Surrogate-model predictions

surrogate r²SCAN+rVV10 run on P6/mmm YCu5(0001)/R-3m Sb(0001) finished: ideal work of separation = 1.43 J m⁻²
surrogate r²SCAN+rVV10 run on Tl(0001)/ZrO2(100) (polar orthorhombic hafnia type) stack (remark: this method failed a lab check: a work of adhesion's change between two substrates) finished: ideal work of separation = 0.5 J m⁻²
surrogate r²SCAN+rVV10 run on Pm-3m YAg(110)/Pm-3m KMgH3(110) (remark: this method failed a lab check: work of separation) finished: ideal work of separation = 1.09 J m⁻²
surrogate r²SCAN+rVV10 run on Pnma FeB(001)/R3m NiS(11-20) finished: ideal work of separation = 2.32 J m⁻²